Estimated by a model fitted to DFT

crystal; theory; remark; interface separation energy [J m-2]
tetragonal ZnSiAs2(110)/tetragonal MgSiAs2(110) stack; estimated r2SCAN+rVV10; -; 0.97
Pm-3n Mo3Ge(100) on Pm-3m SrMg(111); estimated r2SCAN+rVV10; -; 2.33
orthorhombic SrSn(010)/hexagonal LaGa2(0001) stack; estimated r2SCAN+rVV10; -; 1.3
Im-3m Ta(110) on P3121 AlPO4(0001); estimated r2SCAN+rVV10; this method failed a lab check: work of separation; 1.98